Estimates for ideal, clean interfaces

Task: estimate the ML-estimated r2SCAN+rVV10 result for the tungsten(110)/rutile-structured zinc fluoride (110) interface (remark: this method failed a lab check: a work of adhesion's change between two substrates).
Answer: work of separation 0.93 J/m²

Q: What does ML-estimated r2SCAN+rVV10 give for Pm-3m potassium tantalate (100) grown on I4mm BST50(110) [perovskite (100)]?
A: The work of separation is 1.19 J/m².

Q: What does ML-estimated r2SCAN+rVV10 give for C2/m tantalum ditelluride (20-1) grown on Cmcm zirconium monosilicide (010)?
A: The work of separation is 0.59 J/m².

Task: estimate the ML-estimated r2SCAN+rVV10 result for R-3m B13C2(0001) grown on Pnnm osmium diphosphide (010) (remark: this method failed a lab check: work of separation).
Answer: work of separation 4.46 J/m²

Task: estimate the ML-estimated r2SCAN+rVV10 result for Pm-3n V3Sb(100) on I41/amd Zr9S2(001).
Answer: work of separation 3.86 J/m²

Task: estimate the ML-estimated r2SCAN+rVV10 result for Pm-3m YPt3(100) grown on Fm-3m tantalum carbide (100).
Answer: work of separation 3.2 J/m²

Q: What does ML-estimated r2SCAN+rVV10 give for P63/mmc Pt2B(10-10) grown on Fm-3m Co2FeAl(110)?
A: The work of separation is 4.01 J/m².

Task: estimate the ML-estimated r2SCAN+rVV10 result for C2/m Ni3Sn4(001) grown on R-3m PdCoO2(01-12).
Answer: work of separation 1.83 J/m²

Q: What does ML-estimated r2SCAN+rVV10 give for Pm-3m ScPt(111) grown on P212121 BeO2H2(011) (remark: this method failed a lab check: work of separation)?
A: The work of separation is 0.98 J/m².

Task: estimate the ML-estimated r2SCAN+rVV10 result for Fm-3m sodium hydride (100) grown on P63mc aluminum nitride (10-10).
Answer: work of separation 0.97 J/m²

Q: What does ML-estimated r2SCAN+rVV10 give for Fm-3m iridium(111) grown on P42/mnm zinc fluoride (110) (remark: this method failed a lab check: work of separation)?
A: The work of separation is 0.75 J/m².

Task: estimate the ML-estimated r2SCAN+rVV10 result for P63/mmc InSe(0001) on P-3m1 La2O2S(0001).
Answer: work of separation 0.4 J/m²

Task: estimate the ML-estimated r2SCAN+rVV10 result for C2/m Nb6C5(110) grown on P6/mmm yttrium disilicide (11-20).
Answer: work of separation 2.41 J/m²

Task: estimate the ML-estimated r2SCAN+rVV10 result for I4/mmm ZrH2(101) on Im-3m Fe(100).
Answer: work of separation 3.46 J/m²

Q: What does ML-estimated r2SCAN+rVV10 give for Fm-3m titanium nitride (100) grown on P4/mmm TiAlN2(110) [rock salt (100)]?
A: The work of separation is 3.54 J/m².

Task: estimate the ML-estimated r2SCAN+rVV10 result for Im-3m tantalum(100) grown on P4/nmm praseodymium oxychloride (001) (remark: this method failed a lab check: work of separation).
Answer: work of separation 0.73 J/m²